ML estimates for materials that may not exist

crystal	symmetry	functional	remark	predicted bandgap [eV]
BaGd2V4Mo2O17	P42/mcm	ML-HSE06 hybrid DFT	-	0.85
Li2MnV(P2O7)2	P1	ML-HSE06 hybrid DFT	-	2.23
Rb2NbO3F	I4mm	ML-HSE06 hybrid DFT	-	3.15
Zn5Cd2SeS6	P1	an ML model of an optimally tuned hybrid with spin-orbit coupling	-	3.26
CuBiTe2	P3m1	ML-HSEsol	-	0.82
PbCdS2	R-3m	ML-HSE06 hybrid DFT	-	1.31
GaNb3O9	Pmma	ML-HSE06 hybrid DFT	-	3.39
Y4MgSiS9	Pca21	ML-HSE06 hybrid DFT	-	3.04
MgZnMoPdO7	P21/c	ML-HSE06 hybrid DFT	-	2.54
AgTlHgZnS4	I-4	ML-HSE06 hybrid DFT	-	0.92
Ca2LaBiO6	C2/m	ML-HSE06 hybrid DFT	-	3.46
Ca2BiSbO6	R3	ML-HSE06 hybrid DFT	-	3.88
Cd4ZnBe3Te8	C2	ML-G0W0 with spin-orbit coupling	-	2.57
Na4RuP4H2	P4/mnc	ML-HSE06 hybrid DFT	-	0.52
Tl5F7	P-1	ML-HSE06 hybrid DFT	-	3.65
Mg3Mo18Tc4Se47	P31m	ML-HSE06 hybrid DFT	-	1.17
boyleite (ZnSO4·4H2O)	-	ML-HSE06 hybrid DFT	-	6.83
C15H9BrN2O3S	P-1	ML-evGW0	-	4.31
HoCrSO3F	C2/m	ML-HSE06 hybrid DFT	4f levels left out	2.90
ZrAl2Ge4N6	Cc	ML-HSE06 hybrid DFT	-	1.41
Bi3AuO6	P2/m	ML-HSE06 hybrid DFT	-	2.14
HfTi2SnO8	P2	ML-HSE06 hybrid DFT	-	4.53
MgCd2Zn2Se5	I-4m2	ML-DD-RSH-CAM with spin-orbit coupling	-	2.61
KInSiTe4	I222	ML-HSE06 hybrid DFT	-	1.50
MoSiO5	P-4m2	ML-HSE06 hybrid DFT	-	3.48
In3SbAs2O12	P1	ML-DD-r2SCANH with spin-orbit coupling	-	4.03
Ca2Mg7H18	P-1	ML-HSE06 hybrid DFT	-	4.16
Ag2HgCdF8	F222	ML-GW (G0W0@r2SCAN)	-	3.05
Sc2Zr5O13	P1	ML-HSE06 hybrid DFT	-	5.44
MgW2O7	R-3m	ML-G0W0 with spin-orbit coupling	-	6.81
RbLiB2N2O9	P2	ML-HSE06 hybrid DFT	-	5.16
LiMgSi3As5	Pna21	ML-HSE06 hybrid DFT	-	1.81